At the ML-HSE06 hybrid DFT level, substitutional F on the S site in Cd$_{4}$OS$_{3}$ (space group Pmn2$_{1}$) (remark: further charges may be stable) shows a transition level above valence band (+1/0) of 1.75 eV.

At the ML-r²SCAN with HSE06 band edges level, substitutional F on the O site in BiO$_{4}$V (space group I4$_{1}$/amd) (remark: further charges may be stable) shows a transition level above valence band (+1/0) of 2.69 eV.

According to ML-HSE06 hybrid DFT, substitutional Cr on the Zn site in GeP$_{4}$SiZn$_{2}$ (space group I$\bar{4}$) (remark: further charges may be stable) has a transition level above valence band (+1/0) of 0.36 eV.

At the ML-HSE06 hybrid DFT level, substitutional Sr on the Ag site in AgGaMgSe$_{3}$ (space group Cm) (remark: further charges may be stable) shows a transition level above valence band (+1/0) of 1.28 eV.